# ML estimates (not simulated directly)

We ran ML-r2SCAN+rVV10 on Li4U2Al2Ir5Se16 [I-4] and found that its vib. free energy (298 K) is -20 meV/atom.
When SrThS3 [Pnma] is calculated with ML-r2SCAN meta-GGA, the vib. free energy (298 K) is -25 meV/atom.
When Pt5Al3 [Pbam] is calculated with ML-r2SCAN meta-GGA, the vib. free energy (298 K) is -26 meV/atom.
We ran ML-r2SCAN+rVV10 on magnesium selenide [P2] and found that its vib. free energy (298 K) is -18 meV/atom.
We ran ML-r2SCAN meta-GGA on K3Gd(PrO3)2 [Pnnm] and found that its vib. free energy (298 K) is 2 meV/atom.
We ran ML-r2SCAN meta-GGA on Y4N2O3 [C2/m] and found that its vib. free energy (298 K) is 30 meV/atom.
When Rb8Ba2Pd3I6Cl18 [P-1] is calculated with ML-r2SCAN+rVV10, the vib. free energy (298 K) is -56 meV/atom.
When CuGeSiP3 [Cc] is calculated with ML-r2SCAN meta-GGA, the vib. free energy (298 K) is 17 meV/atom.